Values estimated by a neural network for materials that may not exist (not simulated directly)

Formula & Symmetry & Case & Theory & Remark & Result \\
\hline
Sr4CuAl3 & Pmm2 & - & ML-r2SCAN & - & interband imaginary permittivity ε″ at 0.75 eV 29.7 \\
rhombohedral LaAgSn & R3m & - & ML-r2SCAN & - & interband imaginary permittivity ε″ at 3 eV 12.1 \\
rhombohedral NiPtIn$_2$ & R-3m & - & ML-r2SCAN & - & density of states at the Fermi level 0.425 per eV per atom \\
tetragonal MgHfN$_2$ & I4$_1$/amd & Ce substituting for Mg (CeMg), in the growth that favours it most & ML-r²SCAN with HSE06 band edges & further charges may be stable & defect formation energy at the valence band maximum (q = +2) -1.94 eV \\
monoclinic LiYV$_2$O$_7$ & P2$_1$ & - & ML-r2SCAN & - & highest piezoelectric harvester figure of merit 1.12 GPa \\
monoclinic VBi$_2$AsO$_8$ & C2/m & - & ML-HSE06 & - & density 7.51 g/cc \\
TbAu9Sn2 & R-3m & - & ML-r2SCAN & - & ε′(633 nm) -6.9 \\
kappa-phase Hf$_9$W$_4$Ni & - & - & ML-r2SCAN & - & ρ$_{0λ}$ along the best axis 19.1 ×10⁻¹⁶ Ω m² \\
Li3Ga(BO3)2 & P-1 & at 300 K & ML-r2SCAN & - & C$_V$ 2.71 MJ/(m³ K) \\
hexagonal YSeF (yttrium selenide fluoride) & P-6m2 & - & ML-r2SCAN & - & dE_g/dP -5 meV/GPa \\
cubic La$_8$Nb$_4$Tl$_3$In & F-43m & - & ML-r²SCAN+rVV10 & - & cohesive energy E$_c$ including the spin-orbit interaction 4.37 eV atom⁻¹ \\
film of V$_3$S (110) on CuInTe$_2$ (110) & - & - & ML-r²SCAN+rVV10 & - & minimum distance across the interface d$_{min}$ 2.52 Å \\
rhombohedral Ta$_{14}$CuS$_2$ & R-3 & - & ML-r2SCAN & - & Poisson coefficient 0.312 \\
tetragonal Sr$_7$Zn$_3$Hg$_{21}$O$_{30}$ & I4$_1$/amd & - & ML-r²SCAN+SOC & - & conduction band spin-splitting energy 0.0 meV \\
monoclinic YTiBO$_5$ & C2/c & - & ML-r2SCAN & - & V/N 10.5 Å³ per atom \\
film of ScPt (110) on InGaP$_2$ (112) [zincblende (110)] & - & - & ML-r²SCAN+rVV10 & - & interface dipole Δ -0.80 eV \\
monoclinic Ca$_2$V$_2$O$_7$(O$_2$) & C2/c & - & ML-r2SCAN & - & separation between the lowest conduction band and the next one of the same spin 0.02 eV \\
orthorhombic LiNbS$_2$ & Pna2$_1$ & - & ML-r²SCAN+SOC & - & spin splitting of the valence band 0.14 meV \\
Co2Cu3Hg3S8 & R3m & - & ML-r2SCAN & - & wavelength of the dip in R(λ) 534 nm \\
InN (10-10) on cubic CdS (110) & - & - & ML-r²SCAN+rVV10 with HSE06 band edges & - & ΔE$_c$ (film relative to the substrate) -1.15 eV \\
tetragonal SrPr$_2$CdO$_5$ & I4/mcm & - & ML-r2SCAN & - & elastic modulus c$_{44}$ 46.1 GPa \\
Fe$_{69}$B$_{13}$P$_9$Al$_9$ glass & - & - & ML-r2SCAN & a learned potential made the glass & average atomic coordination 12.0 \\
pyrochlore Tl$_2$Ge$_2$O$_7$ & - & - & ML-r²SCAN+SOC & - & spin-splitting coefficient α for conduction electrons 0.0000 eV Å \\
CaCr(VO4)2 & P-3 & - & ML-r²SCAN+U shifted to the HSE06 gap & - & refractive index along the c axis at 589 nm 2.31 \\